Estimated by a model fitted to DFT

According to ML-predicted r2SCAN+rVV10, TiRu(110) deposited on titanium dioxide (110) (P4₂/mnm) (remark: this method failed a lab check: work of separation) has a work of separation of 2.64 J/m².
According to ML-predicted r2SCAN+rVV10, R-3m PtCoO2(0001) on Im-3m Fe(110) has a work of separation of 5.94 J/m².
At the ML-predicted r2SCAN+rVV10 level, P-3m1 TiTe2(0001) on R-3m Ba3Nb2O8(0001) (remark: this method failed a lab check: work of separation) shows a work of separation of 0.3 J/m².
According to ML-predicted r2SCAN+rVV10, molybdenum(110) deposited on CdZnTe₂(112) [zincblende (110)] (remark: this method failed a lab check: work of separation) has a work of separation of 2.04 J/m².
At the ML-predicted r2SCAN+rVV10 level, dihafnium sulfide (101̄2) deposited on MgAu(100) shows a work of separation of 3.25 J/m².
According to ML-predicted r2SCAN+rVV10, Zr₃Te(110) deposited on cubic germanium telluride (100) (remark: this method failed a lab check: work of separation) has a work of separation of 3.13 J/m².
According to ML-predicted r2SCAN+rVV10, the rhodium(111)–zircon-type yttrium phosphate (100) interface (remark: this method failed a lab check: a work of adhesion's change between two substrates) has a work of separation of 0.9 J/m².
At the ML-predicted r2SCAN+rVV10 level, RbNdO₂(0001) deposited on hexagonal zinc sulfide (101̄0) shows a work of separation of 0.45 J/m².
According to ML-predicted r2SCAN+rVV10, PdHg(110) deposited on boron(101̄1) (remark: this method failed a lab check: work of separation) has a work of separation of 2.44 J/m².
At the ML-predicted r2SCAN+rVV10 level, P6/mmm TaB2(0001) on Fd-3m LaPt2(110) shows a work of separation of 4.19 J/m².
At the ML-predicted r2SCAN+rVV10 level, Pm-3m LuMg(110) on I-42d CuBSe2(101) (remark: this method failed a lab check: work of separation) shows a work of separation of 2.2 J/m².
At the ML-predicted r2SCAN+rVV10 level, nickel(II) sulfide (022̄1) deposited on Co₂FeGa(100) shows a work of separation of 2.77 J/m².
At the ML-predicted r2SCAN+rVV10 level, calcium bromide (100) deposited on ferroelectric orthorhombic hafnium oxide (100) shows a work of separation of 0.78 J/m².
According to ML-predicted r2SCAN+rVV10, calcium sulfide (100) deposited on potassium phosphide (0001) has a work of separation of 0.3 J/m².
At the ML-predicted r2SCAN+rVV10 level, Pm-3m HoTl(110) on Fd-3m MgSc2S4(100) (remark: this method failed a lab check: work of separation) shows a work of separation of 1.43 J/m².
At the ML-predicted r2SCAN+rVV10 level, cadmium(101̄1) deposited on AuSn(0001) shows a work of separation of 2.02 J/m².